ML-DFT (r2SCAN) predicts that O16 P4 Ru1 Sc3 (P1, No. 1) has a magnetic moment of 0.00 μB/atom.
ML-hybrid DFT (HSE06) gives As1 Co1 S1 (P2₁/c, No. 14) a predicted band gap with spin-orbit coupling of 1.0 eV.